Estimated by a model fitted to DFT

According to surrogate HSE06, Ca on Ga's site next to interstitial F in In0.5Ga0.5As, with In and Ga in alternate (001) planes (the real alloy is mostly random) (remark: shallow levels aren't counted) has a transition level below conduction band (0/-2) of 0.24 eV.